Neural-network predictions (not calculations)

[ML-r²SCAN with hybrid band edges] amorphous Mg0.7Tm0.3O1.15 on monolayer WSe2 (remark: a learned potential made the glass; this method failed a lab check; 4f levels left out): electron barrier = 2.44 eV
[ML-r²SCAN with hybrid band edges] La0.8Y0.2O1.5 on Si3Ge (remark: a learned potential made the glass; this method failed a lab check): electron barrier = 2.00 eV
[ML-r²SCAN with hybrid band edges] amorphous In0.7Ga0.3O1.5 on monolayer WS2 (remark: a learned potential made the glass; this method failed a lab check): electron barrier = -1.13 eV
[ML-r²SCAN with hybrid band edges] Al0.9Ge0.1O1.55 on 4H-SiC (remark: a learned potential made the glass; this method failed a lab check): electron barrier = 0.77 eV
[ML-r²SCAN with hybrid band edges] Ga2Sn2O7 on Si (remark: a learned potential made the glass; this method failed a lab check): electron barrier = -1.18 eV
[ML-r²SCAN with hybrid band edges] Ca0.9Al0.1O1.05 on 4H-SiC (remark: a learned potential made the glass; this method failed a lab check): electron barrier = -0.38 eV
[ML-r²SCAN with hybrid band edges] amorphous Y0.9B0.1O0.6N0.6 on GaN (remark: a learned potential made the glass; this method failed a lab check): electron barrier = 0.65 eV
[ML-r²SCAN with hybrid band edges] Sn0.7Al0.3O1.35N0.34 on GaN (remark: a learned potential made the glass; this method failed a lab check): electron barrier = -0.50 eV
[ML-r²SCAN with hybrid band edges] amorphous Zn0.7Al0.3O0.99N0.11 on Ge (remark: a learned potential made the glass; this method failed a lab check): electron barrier = 0.74 eV
[ML-r²SCAN with hybrid band edges] Ge0.8Ta0.2O2.1 on GaN (remark: a learned potential made the glass; this method failed a lab check): electron barrier = 1.26 eV
[ML-r²SCAN with hybrid band edges] MgN0.1O0.86 on Ga2AsP (remark: a learned potential made the glass; this method failed a lab check): electron barrier = 0.68 eV
[ML-r²SCAN with hybrid band edges] amorphous Ga0.9Nd0.1O1.5 on GaN (remark: a learned potential made the glass; this method failed a lab check; 4f levels left out): electron barrier = 0.56 eV
[ML-r²SCAN with hybrid band edges] Al0.6Si0.4O1.03N0.44 on 4H-SiC (remark: a learned potential made the glass; this method failed a lab check): electron barrier = 1.35 eV
[ML-r²SCAN with hybrid band edges] amorphous Be0.5Hf0.5S0.91N0.39 on Si (remark: a learned potential made the glass; this method failed a lab check): electron barrier = 1.00 eV
[ML-r²SCAN with hybrid band edges] In0.9Ti0.1O1.55 on GaN (remark: a learned potential made the glass; this method failed a lab check): electron barrier = -1.34 eV
[ML-r²SCAN with hybrid band edges] Ge0.9Sc0.1O1.05 on Ge (remark: a learned potential made the glass; this method failed a lab check): electron barrier = 1.55 eV
[ML-r²SCAN with hybrid band edges] amorphous Y0.7Ta0.3O1.8 on 4H-SiC (remark: a learned potential made the glass; this method failed a lab check): electron barrier = 0.21 eV
[ML-r²SCAN with hybrid band edges] amorphous Al0.7Ta0.3O1.54N0.17 on monolayer WS2 (remark: a learned potential made the glass; this method failed a lab check): electron barrier = 1.27 eV
[ML-r²SCAN with hybrid band edges] amorphous Hf0.9Be0.1O1.9 on monolayer WS2 (remark: a learned potential made the glass; this method failed a lab check): electron barrier = 1.98 eV
[ML-r²SCAN with hybrid band edges] amorphous Ac0.6Mg0.4O1.3 on GaN (remark: a learned potential made the glass; this method failed a lab check): electron barrier = 1.33 eV
[ML-r²SCAN with hybrid band edges] amorphous GaNbO4 on Si (remark: a learned potential made the glass; this method failed a lab check): electron barrier = 0.40 eV
[ML-r²SCAN with hybrid band edges] Y0.7Ca0.3O1.35 on 4H-SiC (remark: a learned potential made the glass; this method failed a lab check): electron barrier = -0.27 eV
[ML-r²SCAN with hybrid band edges] Nb0.7Zr0.3O2.35 on 4H-SiC (remark: a learned potential made the glass; this method failed a lab check): electron barrier = -0.15 eV
[ML-r²SCAN with hybrid band edges] SnN0.19O1.71 on 4H-SiC (remark: a learned potential made the glass; this method failed a lab check): electron barrier = -1.85 eV